Rough figures, taken from calculations and perturbed at random

formula  space group  system  functional  result
monoclinic HfO2  -  one Lu atom in place of a host Hf atom immediately neighbouring W on the Hf sublattice  approximate HSE06  binding energy in the neutral charge state 2.93 eV
silicon  -  S on the Si site paired with a Sb atom occupying a Si site  approximate HSE06  energy gain upon S_Si(0) + Sb_Si(+1) → S_Si–Sb_Si(+1) 1.39 eV
alpha-quartz SiO2  P3221  Al on Si's site next to N on O's site  approximate HSE06  binding energy (positive if they attract) (Al_Si(-1) + N_O(0) → Al_Si–N_O(-1)) -0.19 eV
θ-Al2O3  C2/m  V_Al vacancy beside Ga at an Al site  approximate HSE06  energy released by the reaction Ga_Al(0) + v_Al(0) → Ga_Al–v_Al(0) -0.54 eV